Machine-learning estimates, not calculations

* diamond cubic Si, Ag-on-Si substitution next to Sn substituting for Si: ML-HSE06 (remark: shallow levels aren't counted) transition level above valence band (+1/0) 0.2 eV
* C (Fd-3m), Al on C's site next to Li on C's site: estimated HSE06 binding energy (positive if they attract) (Al_C(-1) + Li_C(0) → Al_C–Li_C(-1)) 3.7 eV